Values estimated by a neural network for real and hypothetical materials (not calculations).

Q: What does ML-r²SCAN+rVV10 with HSE06 band edges give for a P-3m1 SrMg2Bi2(0001)/P-3m1 SnSe2(0001) heterostructure?
A: The VBM of SrMg2Bi2 relative to SnSe2 is 1.46 eV.

Task: estimate the ML-r²SCAN with HSE06 band edges result for Ti4P3/AlGaN2(000-1) (remark: this method failed a lab check).
Answer: E_c − E_F at the interface 1.67 eV

Task: estimate the ML-RPBE result for the (111) surface of Sr2RhAs (space group Amm2).
Answer: DFT (RPBE) adsorption energy for N* -0.22 eV

Q: What does ML-RPBE give for the (10-10) facet of Hg1 Rb6 Se4 (space group #186)?
A: The DFT (RPBE) adsorption energy for O* is 1.48 eV.

Task: estimate the ML-r²SCAN+rVV10 with HSE06 band edges result for Fm-3m LaS(100) on an I4/mmm Sr2TiO4(001) substrate (remark: this method failed a lab check).
Answer: E_c − E_F at the interface 0.01 eV

Q: What does ML-r²SCAN with HSE06's shift give for non-crystalline Al0.71Si0.12Hf0.11La0.06O1.61 (remark: a learned potential made the glass; this method failed a lab check)?
A: The predicted optical band gap (Tauc) is 6.24 eV.

Q: What does ML-r²SCAN+rVV10 with HSE06 band edges give for a P21/c BaO2H2(001)/Fm-3m LiF(100) heterostructure?
A: The VBM of BaO2H2 relative to LiF is 2.90 eV.

Task: estimate the ML-r2SCAN meta-GGA result for SiO2/HfO2 (amorphous, oxide dipole layer with Ba/Cs = 50/50) (remark: a learned potential made the glass; this method failed a lab check; the HfO2 is largely crystalline).
Answer: Vth change -1.845 V

Q: What does ML-r²SCAN with hybrid band edges give for amorphous Ge0.7Ta0.3O1.56N0.39 in contact with GaN (remark: a learned potential made the glass; this method failed a lab check)?
A: The CBM of Ge0.7Ta0.3O1.56N0.39 relative to GaN is 1.15 eV.

Task: estimate the ML-r²SCAN with HSE06 band edges result for an Y_Pb center in ordered PbZr0.8Ti0.2O3 (space group #8) (remark: further charges may be stable).
Answer: ε(1+/0) − E_v 3.31 eV

Q: What does ML-r²SCAN+rVV10 give for titanium nickel tin (space group #62)?
A: The bulk modulus K is 137 GPa.

Q: What does ML-r²SCAN+rVV10 give for Cs2Rb2CePuS6 (space group P21/m)?
A: The hole mass is 3.3 m_e.

Task: estimate the ML model of a dielectric-dependent hybrid + SOC result for the PbTiO3/PbSnO3 heterojunction (substrate: Ba0.5Pb0.5Hf0.25Sn0.75O3(001)) (remark: this method failed a lab check).
Answer: CBM of PbSnO3 relative to PbTiO3 0.18 eV

Q: What does ML-r2SCAN meta-GGA give for the (001) facet of Ga1 Hf4 Pd1 (space group #123)?
A: The work function φ is 4.35 eV.

Q: What does ML-HSE06 hybrid DFT give for an I_Te center in Ba1 O9 Te4 (space group #15) (remark: further charges may be stable)?
A: The ε(1+/0) − E_v is 2.22 eV.

Q: What does ML-r²SCAN+rVV10 give for Cr2 O11 Ta2 (space group #152)?
A: The bulk modulus K is 36.1 GPa.